Surrogate-model predictions

With surrogate HSE06, we obtain for the beryllium-gallium pair (Beᵢ–Gaᵢ) in GaN a binding energy (positive if they attract) (between neutral defects) of 0.7 eV. With surrogate HSE06, we obtain for the carbon-zinc pair (CO–ZnLa) in A-La₂O₃ a binding energy (positive if they attract) (C_O(+6) + Zn_La(-1) → C_O–Zn_La(+5)) of 2.54 eV. With estimated HSE06, we obtain for the carbon-manganese pair (CO–MnHf) in m-HfO₂ a binding energy (positive if they attract) (C_O(+3) + Mn_Hf(-1) → C_O–Mn_Hf(+2)) of 3.22 eV. With surrogate HSE06, we obtain for Li on Be's site next to P on Be's site in wurtzite BeO in P63mc a binding energy (positive if they attract) (between neutral defects) of 6.98 eV. With ML-HSE06, we obtain for the arsenic-germanium pair (AsIn–GeIn) in InP a binding energy (positive if they attract) (Fermi level at mid-gap) of -0.11 eV. With ML-HSE06, we obtain for the tin-tantalum pair (SnZn–TaZn) in ZnO a binding energy (positive if they attract) (between neutral defects) of 0.22 eV. Calculations on the iron-zinc pair (FeAl–ZnAl) in AlN with surrogate HSE06 yield a binding energy (positive if they attract) (between neutral defects) of 0.34 eV. Calculations on the indium-zinc pair (InZr–ZnZr) in monoclinic ZrO₂ in P2₁/c, no. 14 with surrogate HSE06 yield a binding energy (positive if they attract) (between neutral defects) of 0.99 eV. Calculations on the hafnium-vacancy pair (HfIn–VO) in bixbyite In₂O₃ with surrogate HSE06 yield a binding energy (positive if they attract) (Hf_In(+1) + v_O(+1) + e⁻ → Hf_In–v_O(+1)) of -0.56 eV. Calculations on the strontium-copper pair (Sr_Si–Cuᵢ) in HfSiO₄ in I4₁/amd, no. 141 with surrogate HSE06 yield a binding energy (positive if they attract) (Sr_Si(+1) + Cu_i(+2) → Sr_Si–Cu_i(+3)) of 0.31 eV. Calculations on the tellurium-hydrogen pair (Te_Sb–Hᵢ) in GaSb with ML-HSE06 yield a binding energy (positive if they attract) (Te_Sb(+1) + H_i(+1) → Te_Sb–H_i(+2)) of -0.19 eV. Calculations on the nitrogen-tungsten pair (NO–WGa) in InGaZnO₄ in P2/m, no. 10 (chemically ordered alloy) with estimated HSE06 yield a binding energy (positive if they attract) (N_O(0) + W_Ga(+2) → N_O–W_Ga(+2)) of 1.74 eV. With surrogate HSE06, we obtain for the fluorine-germanium pair (FC–GeC) in 4H-SiC a binding energy (positive if they attract) (between neutral defects) of 1.12 eV. With ML-predicted HSE06, we obtain for the gallium-oxygen pair (GaC–OC) in C in Fd-3m, no. 227 a binding energy (positive if they attract) (Ga_C(-1) + O_C(0) → Ga_C–O_C(-1)) of 3.24 eV. Calculations on B on Ge's site next to Zn on Ge's site in diamond-cubic Ge in Fd-3m with ML-predicted HSE06 yield a binding energy (positive if they attract) (B_Ge(-1) + Zn_Ge(-2) → B_Ge–Zn_Ge(-3)) of -0.6 eV. Calculations on Ga on Al's site next to interstitial Fe in α-Al2O3 in R-3c with ML-estimated HSE06 yield a binding energy (positive if they attract) (between neutral defects) of 0.27 eV.